Cs2K3Sr2Ta2O8Br3 (P-1) was studied in ML-GW (G0W0@r2SCAN), where its predicted bandgap energy equals 6.5 eV.
C11H11Cl4N3OPd (P-1) was studied in ML-HSE06, where its predicted bandgap energy equals 3.0 eV.
GeTe2 (Ibam) was studied in ML-HSE06, where its predicted bandgap energy equals 0.2 eV.
Within ML-GW (G0W0@r2SCAN), Al3Cu2Ag6PdF21 (I4/m) is found to have a predicted bandgap energy of 3.0 eV.